# Approximate values from a learned model (not first-principles results)

ML-r²SCAN run on YSi2 (I4/mmm), (1 0 1) surface plane finished: surface energy = 0.79 J/m²
ML-r²SCAN run on CoPtTe4 (P2/m), (1 1 -1) surface plane finished: work function = 4.97 eV
ML-r²SCAN run on Ni11Fe (Immm) finished: shear modulus = 104 GPa
ML-r²SCAN run on CoNiMn2S4 (I-42m), (1 0 3) surface plane finished: surface energy = 0.67 J/m²
ML-r²SCAN run on scheelite-type SrZnF4, Sr/Zn site exchange, charge: 0 finished: energy to exchange two nearby atoms = 1.41 eV
ML-r²SCAN run on Cu3GeO4 (P2/m) finished: electronic permittivity by r2SCAN = 6.43
ML-r²SCAN run on LiF2 (Pa-3), (1 0 0) surface plane, from the bulk band edges finished: ionization potential = 9.35 eV
ML-r2SCAN+U run on MgFe2Sb3P4O18 (C2/c) finished: hole mass = 17.4 m_e